Machine-learning estimates (not simulated directly):

ZnTe(110)–NbN interface by ML-r2SCAN meta-GGA => interfacial energy per unit area (γ_int) 0.59 J/m2
BAs(001)–Au₂Pb interface by ML-r2SCAN meta-GGA => interfacial energy per unit area (γ_int) 0.41 J/m2
α-Ga₂O₃(112̄0)–Ta₂C interface by ML-r2SCAN meta-GGA => interfacial energy per unit area (γ_int) -1.99 J/m2
Fe3Si on AlGaAs2(001) by ML-r2SCAN meta-GGA => interfacial energy per unit area (γ_int) 2.14 J/m2
F-terminated diamond(110)–ErSi interface by ML-r2SCAN meta-GGA => interfacial energy per unit area (γ_int) -4.53 J/m2
AlGaN₂(0001)–IrGe interface by ML-r2SCAN meta-GGA => interfacial energy per unit area (γ_int) 1.59 J/m2
AlGaN₂(0001)–Au₂Ga interface by ML-r2SCAN meta-GGA => interfacial energy per unit area (γ_int) 0.91 J/m2
N-terminated diamond(001)–NbO interface by ML-r2SCAN meta-GGA => interfacial energy per unit area (γ_int) 0.81 J/m2
InAs(001)–AuIn₂ interface by ML-r2SCAN meta-GGA => interfacial energy per unit area (γ_int) 0.71 J/m2
diamond(001)–WSi₂ interface by ML-r2SCAN meta-GGA => interfacial energy per unit area (γ_int) 4.58 J/m2
BeTe(110)–YZn interface by ML-r2SCAN meta-GGA => interfacial energy per unit area (γ_int) -0.96 J/m2
AlGaN₂(0001)–ZrGa interface by ML-r2SCAN meta-GGA => interfacial energy per unit area (γ_int) 0.75 J/m2